# Estimates from a network trained on simulations for materials that may not exist (not calculations)

ML-r²SCAN with HSE06 band edges predicts that As vacancy in CaZn2(AsO4)2 [P21/c] (remark: further charges may be stable) has a transition level ε(1+/0) measured from the VBM of 2.27 eV.